CdGa$_4$P$_4$S (R3m), Mg replacing Ga by ML-DD-RSH-CAM (remark: further charges may be stable) -> transition level above valence band (+1/0) 0.0 eV
AgCuCdSiSe$_4$ (I$\bar{4}$), Co replacing Cu by ML-hybrid DFT (HSE06) (remark: further charges may be stable) -> transition level above valence band (+1/0) 1.0 eV
kalsilite-type KFeSiO$_4$, missing O atom by ML-DD-RSH-CAM (remark: further charges may be stable) -> transition level above valence band (+1/0) 4.0 eV
SiGe$_2$S$_2$O$_{12}$ (Pm), Sb replacing Ge by ML-r²SCAN with HSE06 band edges (remark: further charges may be stable) -> transition level above valence band (+1/0) 3.5 eV
strontium rhodium oxide SrRh$_2$O$_4$ (I4$_1$/a), Sr self-interstitial by ML-r²SCAN with HSE06 band edges (remark: further charges may be stable) -> transition level above valence band (+1/0) 2.2 eV
Rb$_3$AsSe$_4$ (Pnma), Tm replacing Rb by ML-hybrid DFT (HSE06) (remark: further charges may be stable; 4f levels left out) -> transition level above valence band (+1/0) 1.3 eV
copper niobium telluride Cu$_3$NbTe$_4$ (P$\bar{4}$3m), F replacing Te by ML-r²SCAN+rVV10 with HSE06 band edges (remark: further charges may be stable) -> transition level above valence band (+1/0) 1.0 eV
mercury cadmium sulfide Hg$_3$CdS$_4$ (I$\bar{4}$2m), Li interstitial by ML-r²SCAN+rVV10 with HSE06 band edges (remark: further charges may be stable) -> transition level above valence band (+1/0) 0.8 eV
Ba$_3$NF$_3$ (P2$_1$/m), S replacing N by ML-DD-RSH-CAM (remark: further charges may be stable) -> transition level above valence band (+1/0) 3.0 eV
CdZnGe$_2$P$_4$ (I$\bar{4}$), Co replacing Cd by ML-r²SCAN with HSE06 band edges (remark: further charges may be stable) -> transition level above valence band (+1/0) 0.0 eV
barium gadolinium magnesium oxide BaGd$_2$MgO$_5$ (Immm), Gd on the Ba site by ML-hybrid DFT (HSE06) (remark: further charges may be stable) -> transition level above valence band (+1/0) 4.3 eV
Hg$_2$GeS$_4$ (Pnma), S self-interstitial by ML-r²SCAN with HSE06 band edges (remark: further charges may be stable) -> transition level above valence band (+1/0) 0.8 eV
AgInTeSe (Cc), Sr replacing Ag by ML-hybrid DFT (HSE06) (remark: further charges may be stable) -> transition level above valence band (+1/0) 0.9 eV
AgAlTi2O6 (P21/m), Ag vacancy by ML-hybrid DFT (HSE06) (remark: further charges may be stable) -> transition level above valence band (+1/0) 0.2 eV
Cs$_8$La$_{10}$N$_2$S$_{17}$ (Cm), C replacing N by ML-r²SCAN with HSE06 band edges (remark: further charges may be stable) -> transition level above valence band (+1/0) 0.8 eV
YVO2(SeO3)2 (P3m1), interstitial H by ML-r²SCAN with HSE06 band edges (remark: further charges may be stable) -> transition level above valence band (+1/0) 1.9 eV
Mg$_2$As$_2$O$_7$ (C2/c), C replacing As by ML-DD-RSH-CAM (remark: further charges may be stable) -> transition level above valence band (+1/0) 2.6 eV
ZnSbAsSO$_5$ (P$\bar{4}$m2), missing O atom by ML-r²SCAN with HSE06 band edges (remark: further charges may be stable) -> transition level above valence band (+1/0) 1.3 eV
rubidium aluminum titanium oxide RbAlTi$_3$O$_8$ (Cm), missing Al atom by ML-DFT (r2SCAN) (remark: further charges may be stable) -> transition level above valence band (+1/0) 1.2 eV
magnesium zinc oxide Mg$_3$ZnO$_4$ (P$\bar{4}$3m), N replacing O by ML-r²SCAN with HSE06 band edges (remark: further charges may be stable) -> transition level above valence band (+1/0) 1.1 eV
MgSiP$_2$ (Pna2$_1$), Al replacing Mg by ML-r²SCAN with HSE06 band edges (remark: further charges may be stable) -> transition level above valence band (+1/0) 2.4 eV
Li(NH$_3$)BH$_4$ (Pnma), missing N atom by ML-r²SCAN with HSE06 band edges (remark: further charges may be stable) -> transition level above valence band (+1/0) 3.8 eV
CdMoTeO6 (P-421m), F on O's site by ML-r²SCAN+rVV10 with HSE06 band edges (remark: further charges may be stable) -> transition level above valence band (+1/0) 3.2 eV
strontium holmium oxide Sr$_2$Ho$_2$O$_5$ (C2/m), Zr replacing Ho by ML-r²SCAN with HSE06 band edges (remark: further charges may be stable; 4f levels left out) -> transition level above valence band (+1/0) 4.7 eV
BeSiAsP (I212121), Si on Be's site by ML-r²SCAN with HSE06 band edges (remark: further charges may be stable) -> transition level above valence band (+1/0) 1.5 eV
magnesium mercury sulfide Mg$_3$HgS$_4$ (Pmn2$_1$), Mn replacing Mg by ML-r²SCAN with HSE06 band edges (remark: further charges may be stable) -> transition level above valence band (+1/0) 0.6 eV
cesium chromium telluride CsCr$_3$Te$_3$ (P6$_3$/m), O replacing Cr by ML-hybrid DFT (HSE06) (remark: further charges may be stable) -> transition level above valence band (+1/0) 0.2 eV
magnesium cobalt chromium sulfide Mg$_2$Co$_3$CrS$_8$ (R$\bar{3}$m), missing Mg atom by ML-hybrid DFT (HSE06) (remark: further charges may be stable) -> transition level above valence band (+1/0) 0.4 eV
clinopyroxene CaMgGe$_2$O$_6$, F replacing O by ML-DD-RSH-CAM (remark: further charges may be stable) -> transition level above valence band (+1/0) 5.8 eV
LaSc(AsO$_4$)$_2$ (P$\bar{3}$m1), Br replacing O by ML-r²SCAN with HSE06 band edges (remark: further charges may be stable) -> transition level above valence band (+1/0) 3.4 eV
thulium hafnium sulfide Tm$_2$HfS$_5$ (Pnma), missing Hf atom by ML-r²SCAN with HSE06 band edges (remark: further charges may be stable; 4f levels left out) -> transition level above valence band (+1/0) 0.6 eV
Y$_2$SO$_2$ (R3m), O on the Y site by ML-hybrid DFT (HSE06) (remark: further charges may be stable) -> transition level above valence band (+1/0) 0.9 eV